Estimates, from a fitted model

# ML-estimated linear thermal expansion coefficient [ppm/K]; ML-estimated atomic volume [Å^3]; ML-estimated total thermal conductivity [W/(cm K)]; ML-estimated polycrystalline shear modulus [GPa]
InIr is 10 16.49 0.337 49.5
VHO2 is 13 8.69 0.082 68
AgCoCr2S8 is 11 17.18 0.0195 40.2
CsLaO2 is 13 21.2 0.0194 34.0
Cd2Br2O7 is 27 15.61 0.0162 18.3
BrN [I4/mmm] is 41 28.1 0.0208 4.42
CoBi2 is 15 22.6 0.0182 35.2
Nb0.916Si0.8B1.2 is 7.4 11.45 0.377 161
CuSe2O7 is 16 13.97 0.0322 16.8
C0.73Ge0.27 is 2.9 9.29 2.37 217
Mg3.49Y0.008Tb0.002Sb2 is 23 25.9 0.0175 16.3
CuMgS2 is 9 19.04 0.0352 21.8
HfTiH6 is 13 7.06 0.121 58
Sm2Ge3O3N4 is 5.6 13.88 0.062 67
Sr7Si3OsO15 is 10 14.36 0.0198 43.7
AgY(WO4)2 is 10 12.84 0.0193 39.3
Y2.66Sr0.34GaO6 is 10 13.65 0.0291 65
La2BePd2 is 13 21.7 0.101 23.4
KPr(TeO4)2 is 11 14.64 0.0232 38.3
RbSrBr3 is 35 37.5 0.0082 8.3
Li0.44Cu0.56 is 29 13.35 1.13 19.6
Ca2Pr2MgGe3 is 14 25.7 0.0308 39.6
TaAl0.6975C0.2325 is 7.5 15.12 0.130 115
Bi0.9Ag0.1 is 19 30.9 0.074 10.4
Sn0.1Zr0.9W2O8 is -9 17.37 0.0377 31.1
Eu2NiGe3 [P-62m] is 15 22.0 0.055 38.0
Pr3Ag3Ga8 is 16 19.91 0.215 42.4
LuK3O3 is 20 19.73 0.0189 19.9
Cs2SbH5S6 is 27 23.5 0.0063 5.1
Br3HZn is 28 26.6 0.0087 6.1
Ce2N2O is 10 15.05 0.051 67
Ga0.14Fe1.86O3 is 10 10.23 0.082 74